| crystal | space group | functional | bulk elastic modulus [GPa] |
|---|---|---|---|
| CuIn2Se4 | #227 | ML-r²SCAN+rVV10 | 69 |
| CaHfSb2 | #164 | ML-r2SCAN | 59 |
| CoPd2Cu | #166 | ML-r2SCAN | 180 |
| YTi2O4 | #65 | ML-PBEsol | 165 |